# A fitted model's guesses for known or invented materials

Within ML-DFT-r2SCAN, a Nb3W/amorphous HfO2 gate stack (remark: a learned potential made the glass) is found to have an unrelaxed W_ad of 3.12 J/m^2.

Ti(10-10) (P6_3/mmc) deposited on SnO(001) (P4/nmm) was studied in ML-r2SCAN+rVV10 (remark: this method failed a lab check), where its W_sep equals 1.76 J/m^2.

The palladium–yttrium anti-site defect pair in monoclinic Y2Pd12P7 (space group Cm) (charge: 0) was studied in ML-DFT-r2SCAN, where its close anti-site pair energy equals 2.06 eV.

Mg at the In position in rhombohedral Sr3InRhO6 (space group R-3c) was studied in ML-DFT-HSE06 (remark: further charges may be stable), where its acceptor level (0/-1) above E_v equals 0.66 eV.